CaIn9Si4 (No. 47), (102) slab; ML-RPBE; E_ads(H) from RPBE 0.06 eV
La3Cd/a-HfSiO4 stack; ML-DFT-r2SCAN (remark: a learned potential made the glass); work of separation with slabs frozen at the interface geometry 2.58 J/m2